Estimates, from a fitted model

# ML-estimated forbidden gap [electron volts]; ML-estimated thermal conductivity [W/(m K)]; ML-estimated average volume per atom [Å³]
Rb3Ga3Ge7S20, 3.22 1.04 24.6
LaScS0.9O2.1 (Pnma), 4.05 4.62 16.20
CdLi4Ge2S7, 3.17 2.26 20.7
Li2Ga2GeSe6 (Fdd2), 2.64 1.80 24.1
Y0.25Yb0.75H3, 1.78 3.76 9.61
Lu(CuSe)3, 0.91 1.04 19.30